Properties predicted by machine learning for possibly hypothetical materials (not simulated directly):

an ML model of a dielectric-dependent hybrid + spin-orbit coupling run on BiScO3/CaZrO3 on BaSn0.5Ti0.5O3(001) (remark: this method failed a lab check) finished: valence band lineup (BiScO3 measured from CaZrO3) = 1.15 eV
an ML model of a dielectric-dependent hybrid + spin-orbit coupling run on junction between β-Al1.25In0.5Ga0.25O3 and β-(Al0.75In0.25)2O3 (substrate: β-Al0.5In0.25Ga1.25O3(010)) (remark: this method failed a lab check) finished: valence band lineup (β-Al1.25In0.5Ga0.25O3 measured from β-Al1.5In0.5O3) = 0.09 eV
an ML model of a dielectric-dependent hybrid + spin-orbit coupling run on junction between NaTa0.75Nb0.25O3 and sodium niobate (substrate: KTaO3(001)) (remark: this method failed a lab check) finished: valence band lineup (NaTa0.75Nb0.25O3 measured from NaNbO3) = -0.11 eV
an ML model of a dielectric-dependent hybrid + spin-orbit coupling run on junction between β-Ga2O3 and β-(Al0.75In0.25)2O3 (substrate: β-AlIn0.25Ga0.75O3(001)) (remark: this method failed a lab check) finished: valence band lineup (β-Ga2O3 measured from β-Al1.5In0.5O3) = 0.23 eV
an ML model of a dielectric-dependent hybrid + spin-orbit coupling run on junction between β-Al1.5In0.25Ga0.25O3 and β-AlGaO3 (substrate: β-Ga2O3(−201)) (remark: this method failed a lab check) finished: valence band lineup (β-Al1.5In0.25Ga0.25O3 measured from β-AlGaO3) = 0.01 eV
an ML model of a dielectric-dependent hybrid + spin-orbit coupling run on junction between strontium hafnate and LaGa0.75Sc0.25O3 (substrate: PbZr0.5Hf0.5O3(001)) (remark: this method failed a lab check) finished: valence band lineup (SrHfO3 measured from LaGa0.75Sc0.25O3) = -0.51 eV
an ML model of a dielectric-dependent hybrid + spin-orbit coupling run on junction between β-Al0.75In0.25GaO3 and β-(Al0.625Ga0.375)2O3 (substrate: β-Al1.5In0.5O3(−201)) (remark: this method failed a lab check) finished: valence band lineup (β-Al0.75In0.25GaO3 measured from β-Al1.25Ga0.75O3) = 0.33 eV
an ML model of a dielectric-dependent hybrid + spin-orbit coupling run on junction between LaGa0.5Lu0.5O3 and LaSc0.25Y0.75O3 (substrate: Sr0.5Pb0.5Zr0.5Sn0.5O3(001)) (remark: this method failed a lab check) finished: valence band lineup (LaGa0.5Lu0.5O3 measured from LaSc0.25Y0.75O3) = 0.18 eV